Q: What does ML-r²SCAN+rVV10 give for Ca6 S1 Si1 Sn2 in Fm-3m, #225?
A: The G-modulus is 28.5 GPa.

Task: estimate the ML-r²SCAN+D4 result for mercury(II) iodide nitrate in Pnma, #62.
Answer: G-modulus 5.9 GPa

Q: What does ML-r2SCAN give for CsBaBi in Pnma?
A: The G-modulus is 7.0 GPa.

Task: estimate the ML-r2SCAN result for SiP4O12 in Cmmm.
Answer: G-modulus 61 GPa

Q: What does ML-r²SCAN+rVV10 give for VNb2S4 in P-3m1?
A: The G-modulus is 47.3 GPa.

Task: estimate the ML-r2SCAN result for Cu1 Hf1 Mg1 Pd1 in F-43m, #216.
Answer: G-modulus 45.1 GPa

Task: estimate the ML-r²SCAN+U result for Ni1 O12 V4 in C2/c, #15.
Answer: G-modulus 24.9 GPa

Task: estimate the ML-r2SCAN result for CsLiC12 in P6/mmm.
Answer: G-modulus 81 GPa

Q: What does ML-r2SCAN give for Ir1 Ni3 in Pmmn, #59?
A: The G-modulus is 93 GPa.

Task: estimate the ML-r²SCAN+rVV10 result for Bi2CuSbS5 in Cmc21.
Answer: G-modulus 19.3 GPa

Q: What does ML-r2SCAN give for SmCo2Si2 in C2/c?
A: The G-modulus is 78 GPa.

Task: estimate the ML-r2SCAN result for Ba3 Ge2 Li4 N6 in C2/m, #12.
Answer: G-modulus 43.7 GPa